Estimated by a model fitted to DFT

When Br migration by the vacancy mechanism in Ge [Fd-3m] (diamond-cubic, on Ge's site, paired with a vacancy of Ge, charge -1) is calculated with ML-r2SCAN, the kinetic barrier to long-range diffusion is 1.28 eV.
We ran ML-HSE06 on Cl occupying one C site immediately neighbouring Sb on the C sublattice in 3C-SiC and found that its defect-pair binding energy for Cl_C(+2) + Sb_C(+1) → Cl_C–Sb_C(+3) is -0.82 eV.
When the Si_i-Si_i complex in Si-I is calculated with ML-HSE06, the binding energy, neutral complex from neutral partners is 3.64 eV.
When W on the Ga site paired with a Ga vacancy, q = 0 in zinc-blende GaAs is calculated with ML-r2SCAN, the migration barrier is 2.18 eV.